* hexagonal NbP (P-6m2): ML-r²SCAN √⟨v_F²⟩ 4.40 ×10⁵ m/s
* triclinic V<sub>2</sub>Pd<sub>3</sub>La<sub>2</sub> (P-1): ML-r²SCAN √⟨v_F²⟩ 2.10 ×10⁵ m/s